These calculated values have been blurred a little, so none is exact

Q: What does approximate HSE06 give for Y in place of one Hf atom beside Mg replacing a Hf atom in monoclinic HfO2?
A: The depth of the 0/-1 level below the CBM is 4.04 eV.

Task: estimate the approximate HSE06 result for C on Ga's site next to C on N's site in wurtzite GaN (remark: the host may rearrange around C_Ga–C_N(+3)).
Answer: transition level below conduction band (+3/+1) 2.58 eV

Task: estimate the approximate HSE06 result for the Zr_Al substitutional defect paired with the N_i defect at nearest-neighbour distance in wurtzite AlN.
Answer: charge transition level (0/-2) below the conduction band minimum 1.61 eV

Q: What does approximate HSE06 give for a nearest-neighbor pair of N replacing an As atom and Cu in place of one Ga atom in zinc-blende GaAs?
A: The energy of the -1/-2 transition below the conduction band bottom is 1.16 eV.

Task: estimate the approximate HSE06 result for the F_O-N_O complex in rhombohedral LaAlO3.
Answer: ε(+1/0) measured down from the conduction band edge 3.82 eV

Task: estimate the approximate HSE06 result for tin at a silicon site paired with a V_Si vacancy in silicon.
Answer: transition level below conduction band (0/-1) 0.32 eV

Q: What does approximate HSE06 give for a complex of substitutional tin on the zinc sublattice and tin at a zinc site in zincite (ZnO) (remark: Sn_Zn–Sn_Zn(+4) may not be converged)?
A: The transition level below conduction band (+4/+2) is 1.13 eV.

Q: What does approximate HSE06 give for Ge substituting for Si paired with Mg substituting for Si in beta-Si3N4?
A: The ε(0/-1) measured down from the conduction band edge is 5.65 eV.

Q: What does approximate HSE06 give for the first-neighbour pair formed by one F atom in an interstitial position and the Si monovacancy in SiGe, ordered as zinc blende (the real alloy is random) (remark: v_Si–F_i(0) can rearrange into a lower defect; v_Si–F_i(-1) can rearrange into a lower defect)?
A: The 0/-1 level below the conduction band minimum is 0.81 eV.

Task: estimate the approximate HSE06 result for the first-neighbour pair formed by Si occupying one Ge site and a vacant Ge site in alpha-quartz GeO2 [P3121] (remark: the host may rearrange around Si_Ge–v_Ge(-2); Si_Ge–v_Ge(-4) may not be converged; Si_Ge–v_Ge can rearrange into a lower defect).
Answer: -2/-4 thermodynamic level below the CBM 0.31 eV

Task: estimate the approximate HSE06 result for substitutional Nb on the Zr sublattice paired with Sc in place of one Zr atom in monoclinic ZrO2.
Answer: E_C − ε(+1/0) 4.34 eV

Q: What does approximate HSE06 give for a hafnium atom occupying a silicon site next to an extra, interstitial oxygen atom in alpha-quartz SiO2 [P3221]?
A: The charge transition level (-1/-2) below the conduction band minimum is 3.88 eV.